Learned estimates of DFT results for possibly hypothetical materials

With ML-r2SCAN+rVV10, we obtain for As$_{4}$InLaSr$_{3}$ [C2/c] a predicted band gap of 0.90 eV.
With ML-r2SCANh, we obtain for Ag$_{2}$LaNbSe$_{9}$Ti$_{2}$ [Fmmm] a predicted band gap of 0.24 eV.
Calculations on Cr2AgB2 [P4/mbm] with ML-DFT (r2SCAN) yield a predicted band gap of 0.00 eV.
Calculations on inverse spinel magnesium gallate [P4$_{1}$22] with ML-DFT (r2SCAN) yield a predicted band gap of 3.66 eV.